Estimated by a model fitted to DFT

Crystal; Method; Work of separation [J/m²]
I4/mcm RbN3(112) covered by Amm2 KNbO3(100); surrogate r2SCAN+rVV10; 0.49